Machine-learning estimates, not calculations

| compound | functional | remark | W_sep [J m⁻²] |
|---|---|---|---|
| Fm-3m GeTe(100) on R-3 CaSnF6(11-20) | ML-predicted r2SCAN+rVV10 | - | 0.29 |
| Ni3C(11-23) on Nb2C(100) | ML-predicted r2SCAN+rVV10 | - | 4.03 |
| P-6m2 LiPd(10-11) on P63/mmc Hf(10-11) | ML-predicted r2SCAN+rVV10 | - | 3.06 |
| V(110) on LiYF4(112) | ML-predicted r2SCAN+rVV10 | this method failed a lab check: a work of adhesion's change between two substrates | 0.82 |
| HfTe2(0001) on ScTe(10-10) | ML-predicted r2SCAN+rVV10 | - | 0.24 |
| BiOF(001) on Tm2O2S(0001) | ML-predicted r2SCAN+rVV10 | - | 0.9 |
| RuB2(100) on LaCuOS(101) | ML-predicted r2SCAN+rVV10 | this method failed a lab check: work of separation | 1.99 |
| Os(0001) on TiSi(210) | ML-predicted r2SCAN+rVV10 | this method has passed no lab check, and failed one on pairs that react | 4.57 |